Note: every value here is a machine-learned estimate of the named method's result; none was calculated or measured. Some random noise has been added.

The ML-DFT-HSE06 E_b (neutral defects, > 0 is attractive) for interstitial N next to interstitial Nb in 2H-MoS2 (P63/mmc) is 3.0 eV.
Based on ML-DFT-HSE06, the E$_{bind}$ for neutral defects (energy cost of separating the pair) for a complex of Ca on the Ti site and P on the Ti site ($\mathrm{Ca_{Ti}}$–$\mathrm{P_{Ti}}$) in rutile (titanium dioxide) is estimated at 3.52 eV.
Based on ML-DFT-HSE06, the Eb (energy cost of separating the pair) for neutral defects for the complex formed by a Si-for-P substitution and a vanadium-for-Ga substitution in gallium monophosphide (GaP) is estimated at 1.85 eV.
We consider Ag on Y's site next to interstitial Ta in cubic Y2O3 (Ia-3), for which the ML-DFT-HSE06 binding energy (positive if they attract) (between neutral defects) is about 6.8 eV.
Going by ML-DFT-HSE06, the binding energy of the complex (positive = bound) for neutral defects for a pair made of P at the La position and an interstitial Fe atom (P_{La}–Fe_{i}) in hexagonal lanthanum(III) oxide (P-3m1) should be 1.99 eV.
We report the ML-DFT-HSE06 binding energy (positive if they attract) (between neutral defects) for a Ti interstitial paired with a Te-for-O substitution (Ti_i–Te_O) in zircon (ZrSiO4) as 0.6 eV.
With the ML-DFT-HSE06 functional, the pairing energy (energy cost of separating the pair) for neutral defects for an interstitial Mo atom next to N-site As in 2H-aluminum nitride works out to 1.4 eV.
Based on ML-DFT-HSE06, the pairing energy for neutral defects (> 0 is attractive) for a rhenium substitutional on cerium paired with a tungsten substitutional on cerium (ReCe–WCe) in ceria (CeO2) is estimated at about 0.8 eV.
The association energy (energy released on pairing) for neutral pair from neutral constituents that ML-DFT-HSE06 assigns to a Sb–H defect pair (Sb(W)–H(Se)) in 2H-tungsten diselenide (P63/mmc, hexagonal) is about 1.58 eV.
At the ML-DFT-HSE06 level, the binding energy (positive if they attract) (between neutral defects) for the Zn-Cr pair (Zn_i–Cr_i) in hexagonal La2O3 (P-3m1, No. 164) is 0.7 eV.
Going by ML-DFT-HSE06, the binding energy of the complex (positive means attraction) for neutral defects for the Br_{Te}-Fe_{Cd} complex in zinc-blende CdTe (F-43m) should be 0.3 eV.
